# A fitted model's guesses for possibly hypothetical materials (not first-principles results)

When the (100) surface plane of Ba₂SrPd (space group #62) is calculated with ML-r2SCAN, the work function φ is 2.3 eV.

We ran ML-r²SCAN with HSE06's shift on a-Si₀.₆Ge₀.₂B₀.₁₂P₀.₀₈O₁.₉₈ (remark: a learned potential made the glass; this method failed a lab check) and found that its estimated Tauc gap energy E_T is 6.2 eV.